Machine-learning estimates, not calculations

With ML-estimated HSE06, we obtain for the V_Si-Cu_i pair in 4H-SiC a binding energy (positive if they attract) (between neutral defects) of 4.42 eV.
With estimated HSE06, we obtain for a complex of F at a S site and an extra, interstitial Ni atom in tungstenite (WS2) (P63/mmc) a pair binding energy (F_S(0) + Ni_i(0) → F_S–Ni_i(0)) of 0.45 eV.
With ML-predicted HSE06, we obtain for Sr on interstitial sites in charge state +2 in tetragonal ZrO2 a migration barrier of 1.83 eV.
With estimated HSE06, we obtain for nitrogen in place of one arsenic atom next to a Mn_i interstitial in zinc-blende GaAs (F-43m) an energy lowering upon pairing, N_As(0) + Mn_i(0) → N_As–Mn_i(0) of 0.35 eV.
Calculations on Be at a site normally held by Hf immediately neighbouring Al on the Hf sublattice in o-HfO2 (Pca21) with ML-HSE06 (remark: shallow levels aren't counted) yield a thermodynamic +1/0 level above the valence band of 0.84 eV.
With ML-HSE06, we obtain for the nearest-neighbour configuration of Zr occupying one Ga site and B substituting for Ga in β-Ga2O3 (C2/m) a fixed-charge binding energy for B_Ga(+1) + Zr_Ga(+1) → B_Ga–Zr_Ga(+2) of -0.1 eV.
Calculations on interstitial Ca atoms [+2] in GaSb (zinc-blende) with ML-r2SCAN yield a migration energy of 1.28 eV.
Calculations on the first-neighbour pair formed by Y occupying one Si site and Zr on the Si sublattice in α-quartz SiO2 with ML-HSE06 yield a neutral complex dissociation energy of 0.42 eV.
Calculations on a complex of one Fe atom in an interstitial position and interstitial Ni at nearest-neighbour separation in diamond cubic Si with ML-estimated HSE06 (remark: shallow levels aren't counted) yield a +1/0 level relative to the VBM of 0.74 eV.
With ML-HSE06, we obtain for the 1NN complex of a single Na atom replacing Ge with the C_Ge substitutional defect in quartz-type GeO2 (remark: shallow levels aren't counted) a +2/+1 charge-state transition energy above the VBM of 0.51 eV.
With ML-HSE06, we obtain for a nearest-neighbor pair of a Cr interstitial and Ca on the Sc site in cubic Sc2O3 (Ia-3) (remark: shallow levels aren't counted) a +2/+1 level, VBM-referenced of 2.18 eV.
Calculations on gallium on the boron site paired with nitrogen substituting for boron in BN (F-43m) with ML-estimated HSE06 (remark: shallow levels aren't counted) yield a location of ε(0/-1) above the valence band edge of 4.87 eV.
Calculations on the first-neighbour pair formed by C on the Ga sublattice and La substituting for Ga in wurtzite GaN (P63mc) with ML-HSE06 yield an energy lowering upon pairing, C_Ga(+1) + La_Ga(0) → C_Ga–La_Ga(+1) of 0.88 eV.
With ML-predicted r2SCAN, we obtain for Ta on interstitial sites carrying total charge +1 in HfZrO4 (Pc) (ordered ferroelectric) a migration energy of 2.1 eV.
Calculations on interstitial N next to interstitial O in zinc-blende SiGe (F-43m) (an ordered alloy) with estimated HSE06 yield a binding energy of the +1 complex of 1.14 eV.
With surrogate HSE06, we obtain for Se migration by the interstitial mechanism in HfSiO4 (I41/amd) (zircon-type, charge -2) a migration energy of 0.47 eV.